Approximate values from a learned model for real and hypothetical materials.

Calculations on BaCu4SeO(PO4)4 in P4212 with ML-r²SCAN+U yield an elastic modulus c33 of 116 GPa.